CsSnIO6 (space group P6322) / ML-r²SCAN / mean sound velocity v_m 2.43 km s⁻¹
La4NO3Cl3 (space group P63mc, No. 186) / ML-r2SCAN shifted to the HSE06 gap / refractive index n_c at 589 nm 2.09
Ba3Li3Ta8Sn9 intermetallic (space group R3m, No. 160) / ML-r²SCAN / figure of merit ρλ along the optimal transport axis 35.7 ×10⁻¹⁶ Ω m²
ScPd3Zn2 intermetallic (space group P63/mmc, No. 194) / ML-r²SCAN / volume-normalized absorption cross section of a small nanosphere in water (400–700 nm) 19.9 μm²/μm³
sodium thallium cadmium chloride (Na2Tl2CdCl6) (space group C2/m, No. 12) / ML-r2SCAN + spin-orbit coupling / valence-band linear Rashba/Dresselhaus spin-splitting coefficient 0.0000 eV Å
La6Mg4Al2Fe2Si9Pt (space group Amm2, No. 38) / ML-r²SCAN / dip reflectivity R_dip 46.6 %
La2Nd6ZrSc3N3O14 (space group P-1, No. 2) / ML-r²SCAN / phonon free energy F_ph(600 K) -74 meV per atom
Fe5Pd6Ag intermetallic (space group Immm, No. 71) / ML-r²SCAN / lowest Drude plasma frequency 5.44 eV